Surrogate-model predictions for materials that may not exist (not first-principles results)

## MnLuCrO<sub>5</sub> [P-1], (0 0 1) slab
ML-r2SCAN+U results
ionization energy: 5.22 eV

## Y<sub>2</sub>Si<sub>2</sub>P<sub>3</sub>N<sub>3</sub> [P-31m], (11-20) slab
ML-DFT (r2SCAN) results
ionization energy: 4.15 eV

## GaVSe<sub>2</sub>O<sub>8</sub> [P2<sub>1</sub>/c], (0 1 0) slab
ML-r2SCAN+U+rVV10 results
ionization energy: 7.80 eV

## ThPbSe<sub>2</sub>S<sub>2</sub> [P3m1], (11-21) slab
ML-DFT (PBEsol) results
ionization energy: 5.42 eV

## K3BaNaI12 [Imm2], (051) surface
ML-r2SCAN+rVV10 results
ionization energy: 6.00 eV

## Bi<sub>2</sub>SnSe<sub>4</sub> [R-3m], (0001) slab
ML-DFT (r2SCAN) results
ionization energy: 5.86 eV

## PbSrO3 [Pnma], (011) surface
ML-DFT (r2SCAN) results
ionization energy: 5.37 eV

## HAsO<sub>3</sub> [P2<sub>1</sub>/c], (0 1 0) slab
ML-r2SCAN+rVV10 results
ionization energy: 8.77 eV

## Mg<sub>4</sub>TeO<sub>2</sub>S [P-4m2], (1 1 4) slab
ML-r2SCAN+rVV10 results
ionization energy: 4.89 eV

## Sr4TeSe3 [R3m], (11-20) surface
ML-DFT (r2SCAN) results
ionization energy: 4.76 eV

## Cu<sub>2</sub>BeSiTe<sub>4</sub> [Pc], (0 1 0) slab
ML-r2SCAN+rVV10 results
ionization energy: 4.88 eV

## Li<sub>3</sub>Al<sub>5</sub>N<sub>6</sub> [Cm], (0 1 0) slab
ML-DFT (r2SCAN) results
ionization energy: 4.50 eV